Crystal  Symmetry  Theory  Interband imaginary permittivity ε″ at 0.5 eV
YGa₆PdPtRh  Cmm2  ML-r2SCAN+rVV10  64
Cu₅Pt  P-62m  ML-r²SCAN  57
La2Pt4GaAl3  P-4m2  ML-r²SCAN  87
HfAuRh3  I4mm  ML-r²SCAN  81
Cu2AlPaTe4  I-42m  ML-r2SCAN+rVV10  7
Y₃Rh₄P₄  Immm  ML-r²SCAN  33
La₂Fe₂SnGe  P-6m2  ML-r²SCAN  37
YSc₂Pd₉  P4/mmm  ML-r²SCAN  20